# ML estimates for possibly hypothetical materials

## Mg(0001) on YF3(111) (β-YF3 structure)
ML-r²SCAN+rVV10 results
remark: this method failed a lab check
work of separation: 0.53 J/m²

## Pd(111) in contact with rock salt-type TaC(110)
ML-r²SCAN+rVV10 results
remark: this method failed a lab check
work of separation: 4.57 J/m²

## Pd(001) in contact with spinel-type MgGa2O4(001)
ML-r²SCAN+rVV10 results
remark: this method failed a lab check
work of separation: 1.15 J/m²

## Zr(0001) in contact with rock salt-type SrO(001)
ML-r²SCAN+rVV10 results
remark: this method failed a lab check
work of separation: 1.27 J/m²

## Tl(0001) in contact with trigonal boria-type B2O3(01−11)
ML-r²SCAN+rVV10 results
remark: this method failed a lab check
work of separation: 0.23 J/m²

## Cd(0001) in contact with Sr-terminated orthorhombic perovskite-type SrZrO3(010)
ML-r²SCAN+rVV10 results
remark: this method failed a lab check
work of separation: 0.66 J/m²

## AgMg(110) in contact with TaN-terminated TaN(10−11) (tungsten carbide type)
ML-r²SCAN+rVV10 results
remark: this method failed a lab check
work of separation: 2.10 J/m²

## Mo(110) on Ti2N(110) (anti-rutile structure)
ML-r²SCAN+rVV10 results
remark: this method failed a lab check
work of separation: 3.79 J/m²

## Ir(111) on NbC(110) (rock salt structure)
ML-r²SCAN+rVV10 results
remark: this method failed a lab check
work of separation: 4.90 J/m²

## Co(0001) on Hf-ended HfB2(0001) (aluminium diboride structure)
ML-r²SCAN+rVV10 results
remark: this method failed a lab check
work of separation: 5.00 J/m²

## CuPd(110) in contact with scheelite-type CaWO4(001)
ML-r²SCAN+rVV10 results
remark: this method failed a lab check
work of separation: 0.68 J/m²

## Au(111) in contact with ruthenium diboride-type RuB2(210)
ML-r²SCAN+rVV10 results
remark: this method failed a lab check
work of separation: 2.53 J/m²

## Co(0001) on Ta-ended Ta2N(10−11) (ε-Fe2N structure)
ML-r²SCAN+rVV10 results
remark: this method failed a lab check
work of separation: 4.69 J/m²

## Li(110) in contact with K-terminated cubic perovskite-type KMgF3(001)
ML-r²SCAN+rVV10 results
remark: this method failed a lab check
work of separation: 0.29 J/m²

## V(110) in contact with Si-terminated FeSi-type CoSi(111)
ML-r²SCAN+rVV10 results
remark: this method failed a lab check
work of separation: 4.83 J/m²

## NiAl(110) in contact with TiSi2(010) (C49 type)
ML-r²SCAN+rVV10 results
remark: this method failed a lab check
work of separation: 2.85 J/m²